Estimated by a model fitted to DFT

- 4H-CSi, substitutional In impurity at the C site next to a substitutional Cu impurity at the C site (In(C)–Cu(C)): ML-HSE06 binding energy (positive if they attract) (Fermi level at the conduction band's bottom) -0.61 eV
- monoclinic HfO₂ (P2₁/c), interstitial Na next to a substitutional F impurity at the O site (Naᵢ–F(O)): ML-HSE06 binding energy (positive if they attract) (between neutral defects) 0.7 eV
- α-Al₂O₃ (R3̄c), substitutional Mg impurity at the Al site next to a substitutional Br impurity at the O site (Mg(Al)–Br(O)): surrogate HSE06 binding energy (positive if they attract) (Br_O(+1) + Mg_Al(-1) → Br_O–Mg_Al(0)) 0.72 eV